Learned estimates of DFT results for materials that may not exist

Calculations on hexagonal CrSb(101̄0)/trigonal CaMg₂N₂(101̄1), coincidence cell 3 with ML-r²SCAN+rVV10 (remark: this method failed a lab check) yield a work of separation of 0.69 J/m².

Calculations on tetragonal Si₃Ge(110) [diamond structure (100)]/tetragonal AlInP₂(112) [zincblende (110)] with ML-r²SCAN+rVV10 (remark: this method failed a lab check) yield a work of separation of 2.13 J/m².

Calculations on Fm-3m LiF(100) on Fm-3m CdO(100) with ML-r²SCAN+rVV10 (remark: this method failed a lab check) yield a work of separation of 0.51 J/m².

With ML-r²SCAN+rVV10, we obtain for tetragonal ScPO₄(110)/cubic Si(110), coincidence cell 2 (remark: this method failed a lab check) a work of separation of 0.82 J/m².

With ML-r²SCAN+rVV10, we obtain for orthorhombic ZrSi₂(001)/trigonal Te(101̄0) (remark: this method failed a lab check) a work of separation of 1.16 J/m².

With ML-r²SCAN+rVV10, we obtain for tetragonal TaO₂(110)/tetragonal SnO₂(101) (remark: this method failed a lab check) a work of separation of 2.71 J/m².

Calculations on cubic ScNi₂(100)/tetragonal LaOBr(001) with ML-r²SCAN+rVV10 (remark: this method failed a lab check) yield a work of separation of 0.65 J/m².

With ML-r²SCAN+rVV10, we obtain for cubic Cu₃VSe₄(100)/cubic Cu₃TaS₄(100) (remark: this method failed a lab check) a work of separation of 1.10 J/m².

With ML-r²SCAN+rVV10, we obtain for hexagonal Ti(0001)/orthorhombic SrSn(010) (remark: this method failed a lab check) a work of separation of 1.65 J/m².

Calculations on cubic Mg₂Sn(110)/rhombohedral RbHoSe₂(101̄4) with ML-r²SCAN+rVV10 (remark: this method failed a lab check) yield a work of separation of 0.55 J/m².

With ML-r²SCAN+rVV10, we obtain for orthorhombic Au₂O₃(110)/tetragonal CuBSe₂(101) (remark: this method failed a lab check) a work of separation of 2.20 J/m².

Calculations on tetragonal MgF₂(100)/hexagonal MoSe₂(0001) with ML-r²SCAN+rVV10 (remark: this method failed a lab check) yield a work of separation of 0.21 J/m².